Neural-network predictions for real and hypothetical materials (not first-principles results)

amorphous SiO2 with a Sb3Ir overlayer; ML-DFT-r2SCAN (remark: a learned potential made the glass; this method failed a lab check); effective work function: 4.47 eV